Calculated results with some random noise added

With approximate HSE06, we obtain for a single Hf atom replacing Zr as a nearest neighbour of a single O interstitial in monoclinic ZrO2 a ε(+2/0) above the valence band maximum of 1.5 eV.

With approximate HSE06, we obtain for a vacancy of O next to interstitial H in hexagonal La2O3 (remark: the atom fills the vacancy) a position of the +3/+1 level above the VBM of 2.52 eV.

With approximate HSE06, we obtain for the B_C-Cl_C pair in 4H-SiC a +2/+1 level relative to the VBM of 2.17 eV.

With approximate HSE06, we obtain for a N vacancy beside Zn on the Al site in wurtzite AlN a -1/-2 thermodynamic level (from VBM) of 5.34 eV.

With approximate HSE06, we obtain for substitutional P on the Si site directly beside Ti on the Hf sublattice in zircon-type HfSiO4 (remark: P_Si–Ti_Hf(-5) may not be converged) a -3/-5 charge-state transition energy above the VBM of 7.41 eV.

Calculations on a V_O vacancy beside a F atom occupying an O site in monoclinic HfO2 with approximate HSE06 yield a E(+2/+1) − E_VBM of 3.75 eV.

With approximate HSE06, we obtain for N replacing a Ge atom paired with a vacancy on the Ge site in germanium an energy of the -2/-3 transition above the valence band top of 0.63 eV.

With approximate HSE06, we obtain for the 1NN complex of a single Ga atom replacing As with a single Si atom replacing As in zinc-blende GaAs in F-43m an energy of the -1/-2 transition above the valence band top of 0.57 eV.

With approximate HSE06, we obtain for Mg on Ti's site in tetragonal SrTiO3 (remark: sensitive to the host's soft mode; the perfect host can distort, which the reference lacks; the host may rearrange around Mg_Ti(0)) a 0/-2 thermodynamic level (from VBM) of 0.76 eV.

With approximate HSE06, we obtain for a nearest-neighbor pair of a beryllium vacancy and a vacant beryllium site in wurtzite BeO (remark: v_Be–v_Be can rearrange into a lower defect) a transition level for -1/-2 relative to the VBM of 2.16 eV.

Calculations on substitutional Al on the Ti sublattice paired with a Mg atom occupying a Ti site in anatase TiO2 with approximate HSE06 (remark: the host may rearrange around Al_Ti–Mg_Ti(0)) yield a position of the 0/-3 level above the VBM of 1.53 eV.

Calculations on a vacant C site and an interstitial H atom side by side in diamond with approximate HSE06 yield a ε(0/-1) − E_V of 1.77 eV.

Calculations on N substituting for O next to Y replacing a Hf atom in Hf0.5Zr0.5O2 in hafnia's polar orthorhombic form, with Hf and Zr in alternate (001) planes with approximate HSE06 yield a E(0/-2) − E_VBM of 2.08 eV.

With approximate HSE06, we obtain for the Ca_La-N_O complex in rhombohedral perovskite LaAlO3 (remark: the host may rearrange around Ca_La–N_O(+1)) a +1/-1 level, VBM-referenced of 1.72 eV.

Calculations on a vacancy of In next to a vacancy of O in bixbyite In2O3 with approximate HSE06 (remark: the host may rearrange around v_In–v_O(+3); the host may rearrange around v_In–v_O(+2)) yield a location of ε(+3/+2) above the valence band edge of 0.32 eV.

Calculations on a complex of a Ge vacancy and a H_i interstitial in SiGe, ordered as zinc blende (the real alloy is random) with approximate HSE06 (remark: v_Ge–H_i(+1) can rearrange into a lower defect; v_Ge–H_i(0) can rearrange into a lower defect; at or just beyond a band edge in HSE06) yield a ε(+1/0) referenced to the valence band edge of 0.32 eV.

Calculations on the V_Si-H_i pair in ZrSiO4 in I41/amd with approximate HSE06 (remark: the host may rearrange around v_Si–H_i(+1); the host may rearrange around v_Si–H_i(0)) yield a transition level for +1/0 relative to the VBM of 1.61 eV.

Calculations on the 1NN complex of one Sn atom in place of a host Si atom with the Mg_Si substitutional defect in α-quartz SiO2 with approximate HSE06 yield a -1/-2 level relative to the VBM of 3.16 eV.

With approximate HSE06, we obtain for a nearest-neighbor pair of nitrogen replacing an oxygen atom and hafnium on the germanium site in quartz-type GeO2 (remark: the host may rearrange around Hf_Ge–N_O(+2)) a +2/+1 charge-state transition energy above the VBM of 1.65 eV.

Calculations on substitutional B on the N site next to the Al_B substitutional defect in h-BN with approximate HSE06 (remark: Al_B–B_N(+3) may not be converged) yield a E(+3/+2) − E_VBM of 0.37 eV.

With approximate HSE06, we obtain for the Ge_Y substitutional defect with a vacancy on the Y sublattice as its nearest neighbour in bixbyite Y2O3 (remark: the host may rearrange around Ge_Y–v_Y(+1)) a (+1/-2) level measured from the valence band maximum of 1.99 eV.

With approximate HSE06, we obtain for the C_O-V_O pair in α-Al2O3 (remark: C_O–v_O(+6) can rearrange into a lower defect; the host may rearrange around C_O–v_O(+6); C_O–v_O(+6) may not be converged; C_O–v_O(+5) can rearrange into a lower defect; C_O–v_O(+5) may not be converged) a transition level above valence band (+6/+5) of 0.45 eV.

With approximate HSE06, we obtain for one Ag atom in place of a host Si atom adjacent to the H_i defect in diamond cubic Si (remark: at or just beyond a band edge in HSE06) an energy of the -1/-2 transition above the valence band top of 1.22 eV.

Calculations on a single S atom replacing O and one N atom in place of a host O atom on neighbouring sites in wurtzite ZnO with approximate HSE06 (remark: N_O–S_O can rearrange into a lower defect) yield a E(+1/0) − E_VBM of 0.75 eV.